Approximate values: calculated results with some random noise added.

The work of separation per unit area obtained with approximate r²SCAN+rVV10 for Hf₂N₂S(011̄1) (P3̄m1) grown on SiO₂(001) (I4̄2d) is about 2.17 J m⁻².
What does approximate r²SCAN+rVV10 give for the work of separation per unit area of RhSi(100) (P2₁3) grown on LaP(100) (Fm3̄m) (remark: this method failed a lab check: work of separation)? about 1.36 J m⁻².
At the approximate r²SCAN+rVV10 level, the work of separation per unit area for YF₃(010) (Pnma) grown on RbLaS₂(101̄4) (R3̄m) is 0.56 J m⁻².
In the case of F-43m ZnSe(110) on Fm-3m PbSe(100), the work of separation per unit area from approximate r²SCAN+rVV10 is 0.20 J m⁻².
Here the work of separation per unit area for Mg(101̄1) (P6₃/mmc) grown on AgScSe₂(101̄2) (P3̄m1) (remark: this method failed a lab check: work of separation) is given by approximate r²SCAN+rVV10 as 0.4 J m⁻².
In the case of Cu(001)/RuB₂(210), the interface separation energy from approximate r²SCAN+rVV10 is 2.82 J m⁻².
Q: What is the approximate r²SCAN+rVV10 work of separation per unit area for Zr₅Si₃(0001) (P6₃/mcm) grown on InSe(0001) (P6̄m2) (remark: this method failed a lab check: work of separation)? A: about 2.0 J m⁻².
Modelling Ga₃PO₇(112̄0) (R3m) grown on CuInO₂(011̄2) (R3̄m) with approximate r²SCAN+rVV10, one finds that the work of separation per unit area is 1.27 J m⁻².
The approximate r²SCAN+rVV10 value of the interface separation energy for Tl(0001)/baddeleyite-structured HfO₂(111) (remark: this method failed a lab check: a work of adhesion's change between two substrates) is about 0.67 J m⁻².
Next is P63/mmc MoTe2(0001) on C2/m MgV2O6(201), where approximate r²SCAN+rVV10 puts the work of separation per unit area at 0.40 J m⁻².
Question: For Pt(111) on Nb2O5(110) (B-type pentoxide structure) (remark: this method failed a lab check: a work of adhesion's change between two substrates), what is the interface separation energy in approximate r²SCAN+rVV10? Answer: about 0.9 J m⁻².
For V₃Sn(110) (Pm3̄n) grown on PdCoO₂(0001) (R3̄m), the work of separation per unit area at the approximate r²SCAN+rVV10 level of theory is about 5.78 J m⁻².
